At the ML-r2SCAN+rVV10 level, triclinic AgNaKBr2Cl [P-1, No. 2] shows a spin-orbit-corrected cohesive energy E_coh of 2.99 eV atom⁻¹.
At the ML-r²SCAN level, rhombohedral Cr2Sc10P2SeS13 [R3m, No. 160] shows a DOS at the Fermi level of 0.192 per eV per atom.